Approximate values from a learned model for real and hypothetical materials

[ML-r2SCAN] Na₄Hf₅O₁₂ (space group I4̄): bulk modulus B_0 = 130 GPa
[ML-r2SCAN] Cs₃Ti₂LuO₆ (space group C2/m): m_h = 5.4 mₑ
[an ML model of a learned potential] amorphous As22Sb14Si64: ρ = 4.11 g/cc
[ML-r2SCAN+rVV10] ferroelectric orthorhombic ZrO₂ (100) with a CuAu (001) overlayer (remark: this method failed a lab check): interface separation energy = 1.51 J m⁻²
[ML-r2SCAN with HSE06 band edges] Sr₂InNbTe₆ (space group P2₁/c), Mo incorporated on the Nb sublattice (MoNb) (remark: further charges may be stable): ε(0/-) − E_v = 0.44 eV
[an ML model of the study of a defect (r2SCAN+rVV10, against HSE06's band edges)] Ag₂CdSnSe₃S (space group Cm), F interstitial defect (Fᵢ) (remark: further charges may be stable): formation energy of the defect with the Fermi level at mid-gap, under growth conditions that favour it = 0.94 eV
[ML-r2SCAN] Fe₃Ni₂IrPd₃Pt₁₇ (space group P4/mmm): Drude plasma energy ħΩ_p = 4.74 eV
[ML-r2SCAN with HSE06 band edges] HfWCo₂Sn₂ (space group P4̄m2), Fe incorporated on the Hf sublattice (FeHf), Δμ at the growth limit of lowest defect ΔH_f (remark: further charges may be stable): defect formation energy at mid-gap = 2.03 eV
[ML-r2SCAN+rVV10] InSb (100) with a CoSi₂ (110) overlayer (remark: this method failed a lab check): interface separation energy = 1.56 J m⁻²
[ML-r2SCAN] Au, dilute Ru dopant: solution energy relative to the elemental solute = 1.41 eV
[an ML model of a dielectric-dependent hybrid+SOC] β-Al0.5In0.5GaO3/β-Al1.5Ga0.5O3 on β-Al1.5Lu0.5O3(010) (remark: this method failed a lab check): conduction band lineup (β-Al₁.₅Ga₀.₅O₃ measured from β-Al₀.₅In₀.₅GaO₃) = 1.79 eV
[ML-r2SCAN+rVV10] amorphous SiAsSe (atomic ratio Si:As:Se = 19:42:39) (remark: a learned potential made the glass): Young's modulus = 17.3 GPa
[ML-r2SCAN+D4] (0001) NiAs-type BeS surface: specific surface energy = 0.20 J m⁻²
[ML-DD-RSH-CAM with spin-orbit coupling] Ca₂MgNiWO₈ (space group C2/m): estimated bandgap = 3.39 eV
[ML-r2SCAN] amorphous CoNiHfTa (atomic ratio Co:Ni:Hf:Ta = 47:32:12:9) (remark: a learned potential made the glass): ρ = 11.19 g/cc
[an ML model of the study of adsorption in HSE06 (starting from r2SCAN's structures)] Ta3V (space group Pnnm), (100) surface: HSE06 adsorption energy of OH = -2.01 eV